Estimates from a network trained on simulations (not simulated directly)

Calculations on CuTi12N10 in P2/m with ML-DFT-r2SCAN yield a universal anisotropy index A^U of 0.13. Calculations on La2TiO5 in P-1 with ML-r²SCAN, of the electrons alone, at long wavelengths yield a birefringence of 0.05. With ML-DFT-r2SCAN, we obtain for intermetallic VW3Fe2 in #65 a maximum plasma energy ħω_p of 4.4 eV. With ML-DFT-r2SCAN, we obtain for Li3NpTi2S6 (lithium neptunium titanium sulfide) in #12 a spin polarization at EF of 95 %. Calculations on La3Fe2Si3 (lanthanum iron silicide) in #63 with ML-DFT-r2SCAN yield a maximum plasma energy ħω_p of 1.7 eV. Calculations on CrFeAl2 in P4/mmm with ML-DFT-r2SCAN yield a maximum plasma energy ħω_p of 4.0 eV. With ML-r²SCAN+rVV10 shifted to the HSE06 gap, we obtain for CsBiTe2S6 in #4 an ideal PCE at 0.5 μm absorber thickness (direct transitions only) of 14 %. With ML-DFT-r2SCAN, we obtain for a (100) slab of Cu3VS4 (copper vanadium sulfide) in #215 a directionally averaged tensile surface stress of 0.0 N/m. With ML-r²SCAN+U, we obtain for RuTa2O6 (ruthenium tantalum oxide) in #136 a universal anisotropy index A^U of 2.4. With ML-DFT-r2SCAN, we obtain for intermetallic NbFeCo2 in #166 an energy of cohesion of 5.1 eV atom⁻¹. With ML-r²SCAN+U and HSE06, we obtain for NiAs2O6 in P-31m an ε_ion of 6. Calculations on R-3m PtCoO2(0001) on Fd-3m Si(110) with ML-r²SCAN+rVV10 with HSE06 band edges (remark: this method failed a lab check) yield a p-type Schottky barrier height of 0.6 eV.